Surrogate-model predictions

Within estimated r2SCAN+rVV10, V(110) on LiGaO2(010) (β-NaFeO2 structure) (remark: this method failed a lab check: a work of adhesion's change between two substrates) is found to have a reversible work per unit area to separate the interface into two free surfaces of 2.9 J/m^2. Within estimated r2SCAN+rVV10, P4/mmm MnIr(110) with an I4/m Nb₅Te₄(110) overlayer is found to have a work per unit area to separate the interface into two free surfaces of 2.1 J/m^2. Within estimated r2SCAN+rVV10, Fm3̄m Li₂Se(110) with an I4/mcm Ba₃SiO₅(112) overlayer is found to have a work per unit area to separate the interface into two free surfaces of 0.5 J/m^2. I4̄3d Bi₄Ge₃O₁₂(110) with a Pm3̄m MgPd(110) overlayer was studied in estimated r2SCAN+rVV10 (remark: this method failed a lab check: work of separation), where its work per unit area to separate the interface into two free surfaces equals 1.7 J/m^2. I4mm Pb₂ZrTiO₆(110) [perovskite (100)] with a Pm3̄m YPt₃(100) overlayer was studied in estimated r2SCAN+rVV10 (remark: this method failed a lab check: work of separation), where its work per unit area to separate the interface into two free surfaces equals 2.6 J/m^2. Within estimated r2SCAN+rVV10, Fm3̄m Pt(111) with a P6₄22 TaSi₂(0001) overlayer is found to have a work per unit area to separate the interface into two free surfaces of 5.4 J/m^2. Within estimated r2SCAN+rVV10, P6̄m2 NbN(101̄0) with a P6̄m2 MoC(112̄0) overlayer is found to have a work per unit area to separate the interface into two free surfaces of 3 J/m^2. Within estimated r2SCAN+rVV10, Fm-3m Pd(100) on Fd-3m LaRh2(111) is found to have a work per unit area to separate the interface into two free surfaces of 3.5 J/m^2. Within estimated r2SCAN+rVV10, I4/mmm In(101) on Fm-3m NdS(100) is found to have a work per unit area to separate the interface into two free surfaces of 1 J/m^2. Within estimated r2SCAN+rVV10, Fd-3m YRh2(110) on Fm-3m Ag(100) is found to have a work per unit area to separate the interface into two free surfaces of 2.5 J/m^2. Within estimated r2SCAN+rVV10, C2/m Y₂Si₂O₇(110) with an I4/mmm HfH₂(101) overlayer (remark: this method failed a lab check: work of separation) is found to have a work per unit area to separate the interface into two free surfaces of 0.9 J/m^2. I4/mmm La₂O₂Te(101) with a P6₃/mmc Ti(101̄1) overlayer was studied in estimated r2SCAN+rVV10 (remark: this method failed a lab check: work of separation), where its work per unit area to separate the interface into two free surfaces equals 1.4 J/m^2.